| Compound | Symmetry | System | Functional | Work function [eV] |
|---|---|---|---|---|
| Ba4Ni3Ge12Ir | R3 | (0001) surface | ML-r2SCAN | 3.11 |
| triclinic Ca6Pr3Al6Ge6C5(112) | P1, #1 | - | ML-r2SCAN+rVV10 | 3.44 |
| cubic Th3TlC(211) | Pm-3m, #221 | - | ML-r2SCAN | 2.89 |
| rhombohedral Ta6Zn2RhAu6(01-18) | R-3m, #166 | - | ML-r2SCAN | 4.58 |
| orthorhombic FrMg2Au3(111) | Cmcm, #63 | - | ML-r2SCAN | 2.92 |
| monoclinic Ta2NbW5Os(201) | C2/m, #12 | - | ML-r2SCAN | 4.20 |
| TiTe3 | P21/m | (10-1) surface | ML-optB86b-vdW | 4.71 |
| tetragonal LaFeAlGe2(112) | P4mm, #99 | - | ML-r2SCAN | 3.96 |